# ML estimates (not calculations)

Calculations on Y₂MgSe₄ (I4̄2d) with ML-HSE06 hybrid DFT yield an electronic dielectric constant of 7.36.
With ML-HSE06 hybrid DFT, we obtain for MgMnCo3Ge13O19 (P-1) an electronic dielectric constant of 4.76.
With ML-HSE06 hybrid DFT, we obtain for TcSi₂₃O₄₈ (P1) an electronic dielectric constant of 2.41.
Calculations on CdBaH₆N₂F₄ (P1̄) with ML-HSE06 hybrid DFT yield an electronic dielectric constant of 2.36.
Calculations on CsAs₂P₃O₁₂ (R3m) with ML-r²SCAN+U and HSE06 yield an electronic dielectric constant of 2.71.
With ML-HSE06 hybrid DFT, we obtain for PuSrO₄ (C2/m) an electronic dielectric constant of 5.40.
With ML-r²SCAN and r²SCAN+rVV10, we obtain for NbAsPCl₁₃ (Cmc2₁) an electronic dielectric constant of 3.26.
With ML-r²SCAN+U and HSE06, we obtain for FeCrTl₃MgF₁₂ (Cmc2₁) an electronic dielectric constant of 2.70.
With ML-HSE06 hybrid DFT, we obtain for Ca₂MgSrF₈ (P4₂mc) an electronic dielectric constant of 2.04.
With ML-HSE06 hybrid DFT, we obtain for Li2MnNpS4 (P2/m) an electronic dielectric constant of 6.24.
With ML-r2SCAN meta-GGA, we obtain for Sc3Ga14WN19 (P21212) an electronic dielectric constant of 5.98.
With ML-HSE06 hybrid DFT, we obtain for Nb2NS10 (P21212) an electronic dielectric constant of 4.92.
With ML-HSE06, on the structure from r²SCAN+rVV10, we obtain for NbHfONSe₂ (P2₁) an optical dielectric constant ε_∞ calculated with HSE06 of 9.5.
With ML-r²SCAN and r²SCAN+rVV10, we obtain for Ga₂TlAl₂As₅ (P4̄3m) an electronic dielectric constant of 11.6.
With ML-r2SCAN meta-GGA, we obtain for AgGaSnS4 (I-4) an electronic dielectric constant of 5.94.
Calculations on germanium monosulfide (P2₁3) with ML-r2SCAN meta-GGA yield a high-frequency dielectric constant ε_∞ (r2SCAN) of 8.9.
With ML-r2SCAN meta-GGA, we obtain for Sr₂SO₄F₂ (C2/c) an electronic dielectric constant of 2.47.
Calculations on KSm(BH4)4 (C2/c) with ML-HSE06 hybrid DFT yield an electronic dielectric constant of 2.43.
With ML-r2SCAN meta-GGA, we obtain for PdMg₁₅LuS₁₈ (Imm2) a high-frequency dielectric constant ε_∞ (r2SCAN) of 5.50.
With ML-r²SCAN and HSE06, we obtain for Sr3VO6 (P1) an electronic dielectric constant of 3.52.
Calculations on barium iodide (P3₁21) with ML-HSE06 hybrid DFT yield an electronic dielectric constant of 3.82.
Calculations on V2Mo2O11 (R-3m) with ML-r2SCAN meta-GGA yield a high-frequency dielectric constant ε_∞ (r2SCAN) of 7.22.
Calculations on InSc₂LiBa₂Te₆ (Cm) with ML-r2SCAN meta-GGA yield a high-frequency dielectric constant ε_∞ (r2SCAN) of 9.0.
With ML-r2SCAN meta-GGA, we obtain for La3YTl4Te4S4 (Pm) a high-frequency dielectric constant ε_∞ (r2SCAN) of 8.1.